formula, space group, theory, result
SnTe2, P-3m1, ML-r²SCAN+rVV10, mean linear CTE at 300 K 14.4 ppm/°C
Ta2O2F3, F-43m, ML-r²SCAN, mean linear CTE at 300 K 3.7 ppm/°C
BaYAlO4, P212121, ML-r²SCAN, mean linear CTE at 300 K 9.6 ppm/°C
HfTaN₂, I4₁/amd, "ML-r²SCAN, quasi-harmonic to first order", direction-averaged linear expansion coefficient αL(300 K) computed with the r2SCAN functional 6.8 ppm/°C
Nb₃Ga₂N, P4₁32, "ML-r²SCAN, quasi-harmonic to first order", direction-averaged linear expansion coefficient αL(300 K) computed with the r2SCAN functional 7.6 ppm/°C
Ga₈SbP₇, F-43m, ML-r²SCAN, mean linear CTE at 300 K 5.9 ppm/°C
Cu₅AuGe, Cmmm, "ML-r²SCAN, quasi-harmonic to first order", direction-averaged linear expansion coefficient αL(300 K) computed with the r2SCAN functional 17.5 ppm/°C
VMnAl, I4mm, ML-r²SCAN, mean linear CTE at 300 K 11.2 ppm/°C
Sr₂AuGa₇, P4mm, ML-r²SCAN, mean linear CTE at 300 K 17.1 ppm/°C
Ba₂La₂V₂Si₃Ge₃, P2/c, ML-r²SCAN, mean linear CTE at 300 K 12.0 ppm/°C
Mn₃Ag₃GeW₃C, Pmma, ML-r²SCAN, mean linear CTE at 300 K 11.3 ppm/°C
Ti₆W₂N, P4₂/mnm, ML-r²SCAN, mean linear CTE at 300 K 6.1 ppm/°C
CsSbPOF₁₁, Cc, "ML-r²SCAN, quasi-harmonic to first order", direction-averaged linear expansion coefficient αL(300 K) computed with the r2SCAN functional 30.6 ppm/°C
Dy₂PdSb₄, P-4m2, "ML-r²SCAN+rVV10, quasi-harmonic to first order", direction-averaged linear expansion coefficient αL(300 K) computed with the r2SCAN functional 12.1 ppm/°C
PTi₃N₂, P6₃/mmc, "ML-r²SCAN, quasi-harmonic to first order", direction-averaged linear expansion coefficient αL(300 K) computed with the r2SCAN functional 8.2 ppm/°C
Ca₇Bi₆B₂Rh₄, P-1, ML-r²SCAN, mean linear CTE at 300 K 13.9 ppm/°C
SiSn₃Ge₄, R3, "ML-r²SCAN+rVV10, quasi-harmonic to first order", direction-averaged linear expansion coefficient αL(300 K) computed with the r2SCAN functional 6.2 ppm/°C
CeCdTl, P6₃/mmc, ML-r²SCAN, mean linear CTE at 300 K 16.3 ppm/°C
titanium diarsenide, R3, "ML-r²SCAN, quasi-harmonic to first order", direction-averaged linear expansion coefficient αL(300 K) computed with the r2SCAN functional 10.8 ppm/°C
Ba₆Sr₈Sb₈At₃Au, P-3m1, "ML-r²SCAN, quasi-harmonic to first order", direction-averaged linear expansion coefficient αL(300 K) computed with the r2SCAN functional 16.4 ppm/°C
BiAlO3, I4/mcm, "ML-r²SCAN, quasi-harmonic to first order", direction-averaged linear expansion coefficient αL(300 K) computed with the r2SCAN functional 11.4 ppm/°C
Ca₂TiO₃, P6₃/mmc, "ML-r²SCAN, quasi-harmonic to first order", direction-averaged linear expansion coefficient αL(300 K) computed with the r2SCAN functional 10.1 ppm/°C
NaAcOsO₆, P312, "ML-r²SCAN, quasi-harmonic to first order", direction-averaged linear expansion coefficient αL(300 K) computed with the r2SCAN functional 10.1 ppm/°C
La₁₀In₃Ga₆Pb₉, C2/m, "ML-r²SCAN, quasi-harmonic to first order", direction-averaged linear expansion coefficient αL(300 K) computed with the r2SCAN functional 14.3 ppm/°C
Lu₃Ag₃Bi₄, I-43d, "ML-r²SCAN, quasi-harmonic to first order", direction-averaged linear expansion coefficient αL(300 K) computed with the r2SCAN functional 17.2 ppm/°C
Ca₃Y₁₀Mg₂Zn₅O₂₅, Ibam, ML-r²SCAN, mean linear CTE at 300 K 8.8 ppm/°C
CaSbO2Cl, Cmcm, "ML-r²SCAN, quasi-harmonic to first order", direction-averaged linear expansion coefficient αL(300 K) computed with the r2SCAN functional 15.9 ppm/°C
Ni₂Zn₃Si, Fd-3m, ML-r²SCAN, mean linear CTE at 300 K 14.2 ppm/°C
ZrTiMoN, P3m1, "ML-r²SCAN, quasi-harmonic to first order", direction-averaged linear expansion coefficient αL(300 K) computed with the r2SCAN functional 6.0 ppm/°C
CaGa10O16, R3m, "ML-r²SCAN, quasi-harmonic to first order", direction-averaged linear expansion coefficient αL(300 K) computed with the r2SCAN functional 6.6 ppm/°C
phosphorus, R-3m, ML-r²SCAN+rVV10, mean linear CTE at 300 K 12.5 ppm/°C
Sr₅Zn, P4/mmm, "ML-r²SCAN, quasi-harmonic to first order", direction-averaged linear expansion coefficient αL(300 K) computed with the r2SCAN functional 19.8 ppm/°C